Machine-learning estimates, not calculations

At the ML-r2SCAN+rVV10 level, manganese aluminum (001) covered by ScPt₃(111) shows an ideal work of separation of 3.92 J/m2. At the ML-r2SCAN+rVV10 level, Fm-3m ThGe(100) on P-421m BaS3(001) (remark: this method failed a lab check: work of separation) shows an ideal work of separation of 1.83 J/m2. At the ML-r2SCAN+rVV10 level, tantalum disilicide (0001) covered by strontium(0001) shows an ideal work of separation of 2.02 J/m2. According to ML-r2SCAN+rVV10, barium metaniobate (021) covered by Ni₃Sn₄(001) (remark: this method failed a lab check: work of separation) has an ideal work of separation of 0.61 J/m2. According to ML-r2SCAN+rVV10, P4/mmm TiAl(110) on P63/mmc CuAlO2(10-10) (remark: this method failed a lab check: work of separation) has an ideal work of separation of 1.69 J/m2. At the ML-r2SCAN+rVV10 level, zirconium monotelluride (101̄1) covered by TmTl(111) shows an ideal work of separation of 1.98 J/m2. At the ML-r2SCAN+rVV10 level, Y₅Si₃(101̄0) covered by tin(110) shows an ideal work of separation of 2.33 J/m2. At the ML-r2SCAN+rVV10 level, zirconium silicon selenide (001) covered by yttrium dihydride (110) shows an ideal work of separation of 1.31 J/m2. According to ML-r2SCAN+rVV10, zirconium dihydride (101) covered by Pd₄Se(100) has an ideal work of separation of 3.13 J/m2. At the ML-r2SCAN+rVV10 level, niobium monoboride (010) covered by hafnium(0001) (remark: this method has passed no lab check, and failed one on pairs that react) shows an ideal work of separation of 4.27 J/m2. At the ML-r2SCAN+rVV10 level, BaAg₅(101̄0) covered by zirconium monosulfide (001) shows an ideal work of separation of 0.9 J/m2. According to ML-r2SCAN+rVV10, zirconium monosilicide (010) covered by tin(101) has an ideal work of separation of 1.57 J/m2.